{"compound": "rhombohedral NaMgScTe3", "space_group": "R3m", "method": "ML-DFT (r2SCAN)", "hole mass [m_e]": 0.5}
{"compound": "CsNaY3F11", "space_group": "Fm-3m", "method": "ML-DFT (r2SCAN)", "hole mass [m_e]": 7}
{"compound": "Sc4Nb2Fe3Cu2O19", "space_group": "C2221", "method": "ML-r2SCAN+U", "hole mass [m_e]": 3}
{"compound": "tetragonal Mg2SrZn2S5", "space_group": "I-4m2", "method": "ML-DFT (r2SCAN)", "hole mass [m_e]": 1.2}